| compound | theory | remark | formation energy [eV/atom] |
|---|---|---|---|
| a-SrO-Al<sub>2</sub>O<sub>3</sub> (molar ratio 85.7:14.3) | ML-r²SCAN | a learned potential made the glass | -3.00 |